In BaReSn4Se6S, ML-estimated energy gap is 0.62 electron volts.
In Ba3P2S8, ML-estimated energy gap is 2.75 electron volts.
In Cs2WO0.44I5.56, ML-estimated energy gap is 0.25 electron volts.
In NaYbP2Se0.01S5.99, ML-estimated energy gap is 2.24 electron volts.